Estimates, from a fitted model

For each compound: ML-estimated formation enthalpy [eV atom⁻¹]; ML-estimated mean atomic volume [Å³/atom]
TiGeGa2 | -0.42 15.82
LaMo2 | 0.10 21.1
InCl3 [P6_122] | -1.4 26.6
Co0.3SiRu0.7 | -0.56 12.41
V12Fe3Rh | -0.17 13.19
LiTaSiSe2O9 | -2.1 13.07
Si2P2O | -1.0 18.23
SbSeCl | -0.56 26.8